ML estimates for possibly hypothetical materials (not simulated directly)

ML-r2SCAN, against HSE06's band edges gives an In interstitial defect in Ga3Sr3SbSi2S14 (No. 150) a defect's deepest level, from the nearer band edge of 1.02 eV.